KLiNaPS4 (P21), temperature: 300 K by ML-r²SCAN => median lifetime of heat-carrying phonons 2.7 ps
Ag2AlS4Sb (Pmn21), temperature: 300 K by ML-r²SCAN => median lifetime of heat-carrying phonons 14 ps
Na2Ra2UO2S4 (P-1), at 300 K by ML-r²SCAN => median lifetime of heat-carrying phonons 6 ps
aluminum titanate (Al2TiO5) (C2/c), temperature: 300 K by ML-r²SCAN => median lifetime of heat-carrying phonons 5 ps
Ag2ErSe4Tb (Cmm2), temperature: 300 K by ML-r²SCAN+rVV10 => median lifetime of heat-carrying phonons 10 ps
ScWN3 (P21/m), at 300 K by ML-r²SCAN => median lifetime of heat-carrying phonons 20 ps
CdMgNb3O10Rb (P21/c), temperature: 300 K by ML-r²SCAN => median lifetime of heat-carrying phonons 5 ps
CuInSSc4Se8Sr (Cc), temperature: 300 K by ML-r²SCAN => median lifetime of heat-carrying phonons 6 ps
Be3Cd4O12STi3 (P-43n), temperature: 300 K by ML-r²SCAN => median lifetime of heat-carrying phonons 44 ps
CuK2O8W2 (P-1), temperature: 300 K by ML-r²SCAN => median lifetime of heat-carrying phonons 5 ps
Hf4O24P6Zn (R-3), temperature: 300 K by ML-r²SCAN+U => median lifetime of heat-carrying phonons 5 ps
Se4Zn2Zr (Pbam), temperature: 300 K by ML-r²SCAN+rVV10 => median lifetime of heat-carrying phonons 8 ps
Gd2O5PtZn (Cm), temperature: 300 K by ML-r²SCAN => median lifetime of heat-carrying phonons 10 ps
Ba2CeO4 (Pbam), temperature: 300 K by ML-r²SCAN => median lifetime of heat-carrying phonons 10 ps
GeSbTe (Pnna), temperature: 300 K by ML-r²SCAN+rVV10 => median lifetime of heat-carrying phonons 25 ps
CoO13Pb2RhSi2Sr2 (P-1), temperature: 300 K by ML-r²SCAN => median lifetime of heat-carrying phonons 4.1 ps
yttrium indium oxide (YInO3) (R-3), temperature: 300 K by ML-r²SCAN => median lifetime of heat-carrying phonons 25 ps
Bi3Ca12Co4O24Re (C2/c), temperature: 300 K by ML-r²SCAN+U => median lifetime of heat-carrying phonons 7 ps
CdCu2S2SiTe2 (C2), temperature: 300 K by ML-r²SCAN => median lifetime of heat-carrying phonons 50 ps
PbLa2Sb2O9 (P21), at 300 K by ML-r²SCAN => median lifetime of heat-carrying phonons 6 ps
FeNi2O6Ta (R3), temperature: 300 K by ML-r²SCAN+U => median lifetime of heat-carrying phonons 18 ps
As3CdMg4P7Si5 (R-3m), temperature: 300 K by ML-r²SCAN => median lifetime of heat-carrying phonons 12 ps
Bi2Ga3Sb3Sr4 (P21), temperature: 300 K by ML-r²SCAN => median lifetime of heat-carrying phonons 13 ps
Cu16SbAs7Se21S3 (Fdd2), at 300 K by ML-r²SCAN+rVV10 => median lifetime of heat-carrying phonons 22 ps
MgZnCd6O8 (P-31m), at 300 K by ML-r²SCAN+U => median lifetime of heat-carrying phonons 7 ps
Mg2O5S (C2/c), temperature: 300 K by ML-r²SCAN => median lifetime of heat-carrying phonons 3.9 ps
B2C2Mg (P2221), temperature: 300 K by ML-r²SCAN => median lifetime of heat-carrying phonons 4 ps
Ag2BeGeS2Te2 (C2), temperature: 300 K by ML-r²SCAN => median lifetime of heat-carrying phonons 8 ps
AlLa3O6 (R-3), temperature: 300 K by ML-r²SCAN => median lifetime of heat-carrying phonons 12 ps
AsIn3Te3 (Cm), temperature: 300 K by ML-r²SCAN+rVV10 => median lifetime of heat-carrying phonons 20 ps
Cs2Te2 (Cmce), at 300 K by ML-r²SCAN+rVV10 => median lifetime of heat-carrying phonons 8 ps
bismuth germanate (Bi4Ge3O12) (Pc), temperature: 300 K by ML-r²SCAN => median lifetime of heat-carrying phonons 10 ps